Machine-learning estimates, not calculations

- WTe₂(001) (Pmn2₁) deposited on ZnO(101̄0) (P6₃mc): ML-predicted r2SCAN+rVV10 (remark: this method failed a lab check: work of separation) work of separation 0.45 J/m2
- Pm-3m Pd3Sn(111) on I4/mmm NbPd3(112): ML-predicted r2SCAN+rVV10 work of separation 3.72 J/m2
- Cu₃Au(111) deposited on MoC(101̄1): ML-predicted r2SCAN+rVV10 (remark: this method has passed no lab check, and failed one on pairs that react) work of separation 3 J/m2
- RuAl(110) (Pm3̄m) deposited on MgSiN₂(010) (Pna2₁): ML-predicted r2SCAN+rVV10 (remark: this method failed a lab check: work of separation) work of separation 2.26 J/m2
- AlGaAs₂(100) (P4̄m2) [zincblende (110)] deposited on LaSF(001) (P4/nmm): ML-predicted r2SCAN+rVV10 work of separation 0.5 J/m2
- PrPt₂(100) (Fd3̄m) deposited on NaMgF₃(010) (Pnma): ML-predicted r2SCAN+rVV10 (remark: this method failed a lab check: work of separation) work of separation 0.95 J/m2
- Ti₂Se(100) (Pnnm) deposited on V₃Sb(110) (Pm3̄n): ML-predicted r2SCAN+rVV10 work of separation 4.28 J/m2
- P-1 Te3SeO8(001) on Pmn21 Cu2HgSiS4(110): ML-predicted r2SCAN+rVV10 work of separation 0.2 J/m2
- Sr(001) on OsO2(101) (rutile structure): ML-predicted r2SCAN+rVV10 (remark: this method has passed no lab check, and failed one on pairs that react) work of separation 2.24 J/m2
- PdSi(111) (Pnma) deposited on AuZn(110) (Pm3̄m): ML-predicted r2SCAN+rVV10 work of separation 2.25 J/m2
- Fd-3m HfMo2(110) on Pm-3m TaIr3(100): ML-predicted r2SCAN+rVV10 work of separation 5.55 J/m2
- Li(110) (Im3̄m) deposited on Ti₂GaN(101̄1) (P6₃/mmc): ML-predicted r2SCAN+rVV10 work of separation 1.77 J/m2
- Pt(111) deposited on YSi(111): ML-predicted r2SCAN+rVV10 (remark: this method has passed no lab check, and failed one on pairs that react) work of separation 3.97 J/m2
- MgCN₂(112̄0) (R3̄m) deposited on AgTcO₄(101) (I4₁/a): ML-predicted r2SCAN+rVV10 work of separation 0.76 J/m2
- CoAl(110) deposited on Ti-ended CaTiO₃(010): ML-predicted r2SCAN+rVV10 (remark: this method failed a lab check: a work of adhesion's change between two substrates) work of separation 1.56 J/m2
- SrN₆(001) (Fddd) deposited on NaBr(100) (Fm3̄m): ML-predicted r2SCAN+rVV10 work of separation 0.25 J/m2
- FeNi₃(110) (Pm3̄m) deposited on BiSe₂(100) (C2/m): ML-predicted r2SCAN+rVV10 (remark: this method failed a lab check: work of separation) work of separation 2.71 J/m2
- Hf(0001) (P6₃/mmc) deposited on LaSn₃(110) (Pm3̄m): ML-predicted r2SCAN+rVV10 work of separation 2.69 J/m2
- YIr₂(100) (Fd3̄m) deposited on GaN(101̄0) (P6₃mc): ML-predicted r2SCAN+rVV10 (remark: this method failed a lab check: work of separation) work of separation 2.86 J/m2
- Fm-3m VH2(110) on P63/mmc SrAgP(10-12): ML-predicted r2SCAN+rVV10 (remark: this method failed a lab check: work of separation) work of separation 1.61 J/m2
- Re(0001) (P6₃/mmc) deposited on Ru(101̄1) (P6₃/mmc): ML-predicted r2SCAN+rVV10 work of separation 6.17 J/m2
- CuAl₂(110) (I4/mcm) deposited on Ta₂B(001) (I4/mcm): ML-predicted r2SCAN+rVV10 work of separation 3.53 J/m2
- BiOCl(001) (P4/nmm) deposited on La₂Si₂O₇(011) (P2₁/c): ML-predicted r2SCAN+rVV10 work of separation 0.33 J/m2
- Sc₃InN(100) (Pm3̄m) deposited on CuAlO₂(101̄0) (P6₃/mmc): ML-predicted r2SCAN+rVV10 (remark: this method failed a lab check: work of separation) work of separation 1.6 J/m2